Estimates for ideal, clean interfaces

| formula | method | work of separation [J/m²] |
|---|---|---|
| ScAl3(110) (Pm-3m) grown on Ta2C(10-10) (P-3m1) | ML-predicted r2SCAN+rVV10 | 3.9 |